Estimates, from a fitted model

# ML-estimated room-temperature thermal conductivity [W m⁻¹ K⁻¹]; ML-estimated bulk modulus [GPa]; ML-estimated atomic volume [Å³]
CdF1.9H0.1: 2.28 90 12.95
Ti3Mg4S10: 1.47 65 19.10
La1.96Ce0.04Ir2.949: 3.32 130 20.9
Sc3SbO7: 3.58 180 11.53
InHoLa6Te3S9: 0.79 63 26.3
C6Br2N4O5 [P212121]: 3.00 8 16.17
Zn2FeSb2 [P-3m1, #164]: 3.93 58 20.9
CoVTe2: 2.59 47 20.7